Estimated by a model fitted to DFT

estimated HSE06 predicts that the nearest-neighbour pair of interstitial Li and Si occupying one Hf site in baddeleyite-type HfO2 has a binding energy (positive if they attract) (Si_Hf(0) + Li_i(+1) → Si_Hf–Li_i(+1)) of 0.9 eV.
ML-predicted HSE06 gives Ta atom at an interstitial site, q = +4 in SiC (P63mc) (4H) a migration enthalpy of 2.24 eV.
surrogate HSE06 gives a complex of substitutional beryllium on the aluminum sublattice and a chromium interstitial in α-Al2O3 a neutral-state association energy of 5.29 eV.